Values estimated by a neural network for materials that may not exist.

[ML-DFT (r2SCAN)] orthorhombic intermetallic Tb2Ga3Ag [Fmmm], (012) slab: work function = 3.81 eV
[ML-r2SCAN+U] triclinic C3CrLa4Ni3O21Sc3 [P-1]: hole mass = 11.2 m_e
[ML-r2SCAN+rVV10 with HSE06 band edges] Fm-3m TmN(100)/Fddd Sc2Te3(001) junction (remark: 4f levels left out): valence offset (film less substrate) = -0.74 eV
[ML-r2SCAN+U] monoclinic AsMn2O7P [Cm]: predicted band gap = 3.15 eV
[ML-r2SCAN+rVV10] I4/mmm Ca2ZnN2(001) covered by I4/mmm Sr3Ti2O7(001) (remark: this method failed a lab check): work of separation = 0.96 J/m²
[an ML model of a learned potential] amorphous Ge17As16S67: density = 2.57 g/cm³
[ML-DFT (r2SCAN)] tetragonal intermetallic Ir3V4Be [P-4n2], (001) slab: work function = 4.58 eV
[ML-r2SCAN+rVV10] F-43m CdS(110) covered by C2/c SrSiO3(10-1) (remark: this method failed a lab check): work of separation = 0.65 J/m²
[ML-DFT (r2SCAN)] orthorhombic cerium hafnium niobium nitride Ce6Hf3Nb9N19 [Amm2]: predicted band gap = 0.00 eV
[ML-DFT (r2SCAN)] orthorhombic strontium lutetium silicide SrLu8Si9 [Cmcm]: bulk modulus = 89 GPa
[ML-DFT (r2SCAN)] TaPd12Zn3 [P4/mmm]: plasma frequency = 3.73 eV
[ML-hybrid DFT (HSE06)] rhombohedral sodium tantalum niobium oxide Na4Ta3NbO12 [R3], antisite Na on the Nb sublattice (remark: further charges may be stable): transition level above valence band (+1/0) = 1.43 eV
[ML-DFT (r2SCAN)] Ge5Bi2Te5 [P3m1]: predicted band gap = 0.13 eV
[ML-r2SCAN+U] rhombohedral cobalt iridium oxide CoIrO3 [R-3]: formation energy = -0.97 eV/atom
[ML-r2SCAN+U+rVV10] GeVO4 [Cmmm], (100) surface: ionization potential = 6.52 eV
[ML-r2SCAN+rVV10] amorphous (Al2O3)0.77(TiO2)0.124(ZrO2)0.106 (remark: a learned potential made the glass): formation energy = -3.26 eV/atom
[ML-r2SCAN+rVV10] triclinic PtRbS4 [P-1]: electron effective mass = 1.50 m_e
[ML-DFT (r2SCAN)] Sr in the Ni matrix (T = 550 K): free energy of segregation to grain boundaries = -2.20 eV
[ML-r2SCAN+rVV10] NiAl(110)/Mo-terminated MoC(0001) interface (remark: this method failed a lab check): work of separation = 4.08 J/m²
[ML-RPBE] MnVB2 [Cmcm], (010) surface: adsorption energy of C by RPBE = 1.57 eV
[ML-r2SCAN+rVV10] Fm-3m CaO(100) covered by Pm-3m Sr3SnO(110) (remark: this method failed a lab check): work of separation = 0.45 J/m²
[ML-r2SCAN, quasi-harmonic to first order] tetragonal intermetallic GaCa2Tl [P4/mmm]: mean linear thermal expansion at 300 K by r2SCAN = 21.4 10⁻⁶/K
[ML-DFT (r2SCAN)] tetragonal P4S8Sb3Se8Ti3 [P-4]: formation energy = -0.59 eV/atom
[ML-DFT (r2SCAN)] orthorhombic magnesium orthosilicate [Pnma]: electronic permittivity by r2SCAN = 2.73